Surrogate-model predictions

* rhombohedral perovskite LaAlO3, Ag_La-H_i complex: surrogate HSE06 binding energy for Ag_La(-2) + H_i(+1) → Ag_La–H_i(-1) 1.08 eV
* ZrSiO4 in I41/amd, interstitial S atoms in charge state +2, zircon-type: ML-predicted r2SCAN migration energy 0.9 eV
* hexagonal La2O3, Y on La's site next to Zn on La's site: surrogate HSE06 binding energy (positive if they attract) (Y_La(0) + Zn_La(-3) → Y_La–Zn_La(-3)) 0.19 eV
* cubic Sc2O3 in Ia-3, K at an interstitial site and As on the O sublattice on neighbouring sites: ML-estimated HSE06 (remark: shallow levels aren't counted) ε(0/-2) − E_V 5.62 eV
* 4H-SiC, 1NN complex of Al on the C sublattice with Na at a site normally held by Si: ML-estimated HSE06 binding energy (positive if they attract) (between neutral defects) 2.89 eV
* beta-Si3N4 in P63/m, Sc on Si's site next to a vacancy of N: ML-predicted HSE06 (remark: shallow levels aren't counted) ε(-1/-2) − E_V 3.85 eV
* crystalline InGaZnO4, with Ga and Zn ordered in rows, Re-on-Zn substitution in the first coordination shell of the H_i defect: ML-estimated HSE06 energy gain upon Re_Zn(+1) + H_i(+1) → Re_Zn–H_i(+2) -0.15 eV
* m-HfO2, Lu on Hf's site next to interstitial Co: ML-estimated HSE06 (remark: shallow levels aren't counted) (-1/-2) level measured from the valence band maximum 5.31 eV
* bixbyite In2O3 in Ia-3, Mg on In's site next to interstitial Fe: ML-estimated HSE06 complex binding energy for total charge 0 0.81 eV
* c-BN, 1NN complex of Zr on the B sublattice with an extra H atom between lattice sites: surrogate HSE06 (remark: shallow levels aren't counted) transition level above valence band (+2/0) 2.8 eV
* wurtzite AlN, Hf on the Al sublattice as a nearest neighbour of Sn substituting for Al: estimated HSE06 (remark: shallow levels aren't counted) +2/0 thermodynamic level (from VBM) 3.67 eV
* 2H-WSe2 in P63/mmc, Hf on W's site next to interstitial vanadium (V, which isn't a vacancy): estimated DFT-HSE06 pair binding energy (> 0 is attractive) for Fermi energy at the conduction band edge 0.98 eV
* HfZrO4 in Pc, first-neighbour pair formed by Re substituting for Hf and the La-on-Hf substitution, an ordered alloy: surrogate HSE06 (remark: shallow levels aren't counted) +1/0 thermodynamic level (from VBM) 2.85 eV
* hafnon (HfSiO4), extra N atom between lattice sites as a nearest neighbour of one Ti atom in place of a host Hf atom: surrogate HSE06 (remark: shallow levels aren't counted) (+2/+1) level measured from the valence band maximum 1.74 eV
* alpha-quartz SiO2, single O interstitial immediately neighbouring an extra C atom between lattice sites: ML-HSE06 binding energy (positive if they attract) (C_i(-2) + O_i(-2) → C_i–O_i(-4)) -1.66 eV
* ZB GaAs, one As atom in an interstitial position next to the Cl-on-As substitution: ML-estimated HSE06 binding energy (positive if they attract) (between neutral defects) 1.69 eV
* wurtzite GaN in P63mc, V_N-F_i pair: ML-HSE06 Fermi-level-dependent binding energy at the valence band's top 1.79 eV
* fluorite CaF2, extra Ni atom between lattice sites and Mg substituting for Ca side by side: ML-estimated HSE06 energy released by the reaction Mg_Ca(0) + Ni_i(0) → Mg_Ca–Ni_i(0) 0.49 eV
* BeO, S_O–V_O pair with charge +2, wurtzite: ML-predicted HSE06 hopping barrier for long-range diffusion 2.78 eV
* monoclinic ZrO2, Al_Zr-Li_i complex: ML-HSE06 binding energy of the pair in charge state 0 1 eV
* SnO2 in P42/mnm, Pd on interstitial sites carrying total charge +1, rutile: ML-predicted r2SCAN migration enthalpy 0.34 eV
* θ-Al2O3, Hf interstitial in charge state 0: estimated r2SCAN energy barrier for diffusion (excluding formation) 1.11 eV
* β-Ga2O3, complex of I in place of one O atom and Lu on the Ga site: ML-HSE06 (remark: shallow levels aren't counted) position of the +4/+3 level above the VBM 0.44 eV
* bulk 2H-WS2, Mo at a site normally held by W in the first coordination shell of F occupying one S site: ML-predicted HSE06 (remark: shallow levels aren't counted) thermodynamic charge transition level (0/-1) from the valence band 1.34 eV
* zinc-blende BAs, 1NN complex of Te at a site normally held by As with Ge at a site normally held by B: ML-HSE06 binding energy (attraction positive) for Ge_B(+1) + Te_As(+1) → Ge_B–Te_As(+2) -0.81 eV
* zinc-blende ZnS, Ta-on-Zn substitution with the Cu_Zn substitutional defect as its nearest neighbour: surrogate HSE06 fixed-charge binding energy for Cu_Zn(-1) + Ta_Zn(0) → Cu_Zn–Ta_Zn(-1) 0.17 eV
* MoS2, +1 state of Cl in interstitial configuration, bulk 2H: ML-estimated HSE06 rate-limiting migration barrier 0.76 eV
* InP in F-43m, N migration by the interstitial mechanism, zinc-blende, charge -1: ML-estimated r2SCAN rate-limiting migration barrier 1.56 eV
* argutite (GeO2), interstitial Cu with a single N interstitial as its nearest neighbour: surrogate HSE06 fixed-charge binding energy for Cu_i(+1) + N_i(-1) → Cu_i–N_i(0) 1.44 eV
* diamond, I_C-Cl_i pair: ML-estimated HSE06 neutral binding energy 2.64 eV
* SiGe in F-43m, Ta migration by the interstitial mechanism, ordered zinc-blende, charge +4: ML-predicted r2SCAN diffusion barrier 1.89 eV
* silicon, Cl interstitial in the first coordination shell of the Li interstitial: ML-HSE06 binding energy with pair and constituents neutral 0.68 eV